Machine-learning estimates, not calculations

Cu3Au(110) on top of BeF2(10-11) / surrogate r2SCAN+rVV10 (remark: this method failed a lab check: work of separation) / ideal work of separation (W_sep) 0.6 J/m^2
HoS(100) on top of SrSnO3(001) / surrogate r2SCAN+rVV10 (remark: this method failed a lab check: work of separation) / ideal work of separation (W_sep) 2.1 J/m^2
Sr(111) on IrSi(011) (MnP structure) / surrogate r2SCAN+rVV10 (remark: this method has passed no lab check, and failed one on pairs that react) / separation work 2.4 J/m^2
Ni3C(01-12) on top of Ti6O(0001) / surrogate r2SCAN+rVV10 / ideal work of separation (W_sep) 5.2 J/m^2
Ag2ZnSnS4(001) on top of Sr3As4(010) / surrogate r2SCAN+rVV10 / ideal work of separation (W_sep) 0.8 J/m^2
wurtzite CuI(10-10) on top of BaPdS2(010) / surrogate r2SCAN+rVV10 / ideal work of separation (W_sep) 0.4 J/m^2
La2Zr2O7(110) on top of Li2Se(110) / surrogate r2SCAN+rVV10 / ideal work of separation (W_sep) 0.6 J/m^2
WN(10-12) on top of Si(110) / surrogate r2SCAN+rVV10 (remark: this method failed a lab check: work of separation) / ideal work of separation (W_sep) 3.6 J/m^2
RuSb2(010) on top of NaRhO2(10-14) / surrogate r2SCAN+rVV10 / ideal work of separation (W_sep) 1.6 J/m^2
Nb4AlC3(0001) on top of WSe2(0001) / surrogate r2SCAN+rVV10 (remark: this method failed a lab check: work of separation) / ideal work of separation (W_sep) 1.2 J/m^2
Ir(111) on Sc-ended ScB2(11−21) (aluminium diboride structure) / surrogate r2SCAN+rVV10 (remark: this method has passed no lab check, and failed one on pairs that react) / separation work 3.4 J/m^2
P63mc AlN(0001)A on I41/amd TbVO4(100) / surrogate r2SCAN+rVV10 / ideal work of separation (W_sep) 1.8 J/m^2
HgPo(110) on top of Nb5Te4(100) / surrogate r2SCAN+rVV10 / ideal work of separation (W_sep) 0.8 J/m^2
Pt2B(0001) on top of Si2N2O(010) / surrogate r2SCAN+rVV10 (remark: this method failed a lab check: work of separation) / ideal work of separation (W_sep) 2.2 J/m^2
P6/mmm La10Si8O3(10-10) on Pm-3m ThTe(111) / surrogate r2SCAN+rVV10 / ideal work of separation (W_sep) 1.9 J/m^2
Pt2Si(112) on top of XeF4(10-2) / surrogate r2SCAN+rVV10 (remark: this method failed a lab check: work of separation) / ideal work of separation (W_sep) 2.3 J/m^2